Rough figures, taken from calculations and perturbed at random.

This section concerns Sc on Zr's site next to Si on Zr's site in monoclinic ZrO2 (P21/c), whose acceptor ionization energy (1-/0) in approximate PBE0 is 1.3 eV.
The approximate HSE06+SOC data give the E_c(second layer) - E_c(first layer) for the AlxGa1−xSb (x = 0.125)/GaSb interface (substrate: InAs(110)) as about -0.04 eV.
Going by approximate r²SCAN, the E_b(sol–vac) (attraction positive) for diffusion of the Au_Rh-V_Rh complex in fcc rhodium should be 0.3 eV.
Using approximate r2SCAN+rVV10 with HSE06 band edges, we find that the E_c(film) - E_c(substrate) for orthorhombic Ge2ON2(010) grown on rhombohedral InSe(0001) is 1.2 eV.
Using approximate r2SCAN+rVV10 with HSE06 band edges, we find that the E_c(top layer) - E_c(bottom layer) for an In2Se3-oct/HfNI heterobilayer (remark: unreliable, as it has next to no gap) is -0.71 eV.
The approximate r2SCAN+rVV10 with HSE06 band edges E_c(film) - E_c(substrate) for orthorhombic BaZnF4(010) grown on TiO2(110) (P4_2/mnm) is 2.04 eV.
When a Σ3(112) grain boundary in W with H in hole 3 and Si for its tight atom is treated with approximate r2SCAN (Ansatz, on a learned potential's structure, grain ang: 14, mesh ang: 24), the E_seg per defect is about -0.20 eV.
For the GaAs1−xSbx (x = 0.9375)/AlSb interface (substrate: AlSb(110)), approximate HSE06+SOC gives the E_v(first layer) - E_v(second layer) as about 0.6 eV.
We report the approximate r2SCAN+rVV10 with HSE06 band edges φ_Bn for the Sb(0001)/NaTaO3(010) (orthorhombic perovskite structure) interface as about 1.1 eV.
Going by approximate HSE06+SOC, the E_c(second layer) - E_c(first layer) for the AlxGa1−xN (x = 0.9375)/InxGa1−xN (x = 0.0625) interface (substrate: GaN(0001)) should be about -1.6 eV.
Approximate HSE puts the binding energy (isolated defects minus complex) for neutral pair from neutral constituents for Sr incorporated on the Zr sublattice next to Si incorporated on the Zr sublattice in monoclinic zirconia (P2_1/c) (remark: the host may rearrange around Si_Zr–Sr_Zr(0); the host may rearrange around Sr_Zr(0)) at 1.41 eV.
For Se_Si at the a-Ni0.50Si0.50/Si contact (plane 1, site 1, 4 Si neighbours, sample 3), the segregation energy ΔE_seg vs. bulk expected from approximate HSE06+SOC is about -1.84 eV.
If approximate HSE is used for In migration by the vacancy mechanism in ZnSe (F-43m, zinc-blende, on Zn's site, paired with a vacancy of Zn, charge -1), the resulting maximum saddle-point energy of jumps in which the solute moves is 0.71 eV.
What does approximate r2SCAN+rVV10 with HSE06 band edges give for the E_v(bottom layer) - E_v(top layer) of a MoSe2/SiH heterobilayer (remark: this method failed a lab check: barrier for holes)? -0.09 eV.
Q: What is the approximate r²SCAN E(3+/5+) - E_VBM for H in an interstitial position next to S incorporated on the O sublattice in β-gallium oxide (C2/m) (remark: S_O–H_i(+5) may not be converged; the host may rearrange around S_O–H_i(+5))? A: -0.6 eV.
For antiperovskite K3OI(110) grown on orthorhombic YF3(010), we find the approximate r2SCAN+rVV10 with HSE06 band edges E_v(film) - E_v(substrate) to be about 8.1 eV.
Modelling Ti incorporated on the Hf sublattice next to Al incorporated on the Zr sublattice in HZO (Pc, ordered arrangement of the alloy atoms) with approximate HSE, one finds that the binding energy (isolated defects minus complex) for Al_Zr[0] + Ti_Hf[0] → (Al_Zr-Ti_Hf)[0] is about 0.3 eV.
